# Estimates from a network trained on simulations for known or invented materials (not first-principles results)

Ni2Ge on Cd2SeTe(001); ML-r²SCAN; specific interface energy γi 1.11 J/m2
Ta2AlC/ZnTe(001); ML-r²SCAN; specific interface energy γi 0.88 J/m2